NbV3Cr4 (P4/mmm, no. 123) was studied in ML-r²SCAN, where its interband part of Im ε(ω) at a photon energy of 2 eV equals 26.0.